Machine-learning estimates, not calculations

Q: What does ML-estimated hybrid DFT (HSE06) give for B migration by the interstitial mechanism in InGaZnO4 (P2/m) (ordered crystalline, charge -1)?
A: The migration barrier is 1.66 eV.

Task: estimate the ML-estimated DFT (r2SCAN) result for interstitial W diffusion in Si (Fd-3m, cubic) (diamond-cubic, q = +1).
Answer: migration barrier 2.06 eV

Q: What does surrogate hybrid DFT (HSE06) give for interstitial Si diffusion in BAs (F-43m, cubic) (zinc-blende, q = +2)?
A: The migration barrier is 1.63 eV.

Q: What does ML-estimated hybrid DFT (HSE06) give for Co migration by the interstitial mechanism in CdTe (F-43m) (zinc-blende, charge 0)?
A: The migration barrier is 0.39 eV.

Q: What does ML-predicted hybrid DFT (HSE06) give for Ga migration by the interstitial mechanism in ZnSe (F-43m) (zinc-blende, charge +1)?
A: The migration barrier is 0.97 eV.

Task: estimate the ML-DFT (r2SCAN) result for interstitial Mg diffusion in ZnTe (F-43m, cubic) (zinc-blende, q = +2).
Answer: migration barrier 0.65 eV

Q: What does ML-DFT (r2SCAN) give for interstitial Au diffusion in ZnO (P6_3mc, hexagonal) (wurtzite, q = +3)?
A: The migration barrier is 1.28 eV.

Task: estimate the ML-estimated DFT (r2SCAN) result for interstitial Mn diffusion in Al2O3 (R-3c, rhombohedral) (corundum, q = +2).
Answer: migration barrier 3.21 eV